Surrogate-model predictions

compound  space group  case  method  result
4H-SiC  P63mc  B on C's site next to interstitial N  ML-predicted DFT-HSE06  E_bind (p-type limit, E_F = E_v, positive if bound) 3.52 eV
diamond cubic Si  Fd-3m  defect pair of interstitial Li and interstitial vanadium  ML-predicted DFT-HSE06  E_bind (neutral pair from neutral constituents, positive if bound) 0.65 eV
baddeleyite (ZrO2)  -  defect pair of a substitutional Sc impurity at the Zr site and a substitutional W impurity at the Zr site  surrogate DFT-HSE06  E_bind (neutral pair from neutral constituents, positive if bound) 3.23 eV
wurtzite GaN  -  defect pair of a substitutional S impurity at the N site and a substitutional Ti impurity at the Ga site  ML-DFT-HSE06  E_bind (S_{N}^• + Ti_{Ga}^• -> (S_{N}–Ti_{Ga})^••, positive if bound) -0.55 eV
monoclinic HfO2  P21/c  defect pair of a substitutional Ca impurity at the Hf site and a substitutional Ca impurity at the Hf site  surrogate DFT-HSE06  E_bind (neutral pair from neutral constituents, positive if bound) 0.58 eV
diamond-cubic Ge  Fd-3m  N on Ge's site next to interstitial Li  ML-estimated DFT-HSE06  E_bind (n-type limit, E_F = E_c, positive if bound) 0.98 eV
zinc-blende GaAs  F-43m  Na on Ga's site next to Sn on Ga's site  surrogate DFT-HSE06  E_bind (Na_{Ga}′ + Sn_{Ga}^• -> (Na_{Ga}–Sn_{Ga})^×, positive if bound) 0.37 eV
θ-Al2O3  C2/m  defect pair of a substitutional Br impurity at the O site and a substitutional Si impurity at the Al site  ML-estimated DFT-HSE06  E_bind (neutral pair from neutral constituents, positive if bound) 2.02 eV